| crystal | symmetry | method | estimated direct gap Eg^dir [eV] |
|---|---|---|---|
| TiCr8Co4Ru3O24 | P-1 | ML-r2SCAN+U | 0.61 |
| K3Eu(AlO3)2 | P-3m1 | ML-HSE | 3.14 |
| NaP2 | P2_1/c | ML-HSE | 1.99 |
| ordered BaNa0.6Li0.4AlS3 | P1 | ML-HSE | 4.24 |